Machine-learning estimates, not calculations

When a Zn vacancy beside Be substituting for Zn in zinc-blende ZnTe is calculated with estimated HSE06 (remark: shallow levels aren't counted), the energy of the -1/-2 transition above the valence band top is 0.56 eV.